Crystal, Symmetry, System, Theory, Remark, E_vac − E_VBM [eV]
La₂Te₄O₁₁, C2/c, "(0 1 0) slab, from the bulk band edges", ML-HSE06, -, 6.68
CeClF2, Cmcm, "(110) surface, from the bulk band edges", ML-HSE06, -, 6.62
Sr2Re6S11, R-3c, "(0001) surface, from the bulk band edges", ML-r²SCAN, -, 3.51
AgTmSe2, R-3m, "(01-12) surface, from the bulk band edges", ML-r2SCAN+rVV10, 4f levels left out, 5.75
ordered Mg₀.₄Cd₀.₂Zn₀.₄S, Cm, "(0 2 1) slab, from the bulk band edges", ML-HSE06, -, 6.88
Ba₅CaGeO₇, C2/m, "(0 1 0) slab, from the bulk band edges", ML-HSE06, -, 2.81
Sr3W2O9, R-3c, "(10-11) surface, from the bulk band edges", ML-HSE06, -, 7.71
NaBr·2H₂O, P2₁/c, "(0 1 0) slab, from the bulk band edges", ML-r2SCAN+rVV10, -, 6.73